Formula  Symmetry  Theory  Electron effective mass [m_e]
Sr4SeO3  P4/mmm  ML-r2SCAN meta-GGA  0.5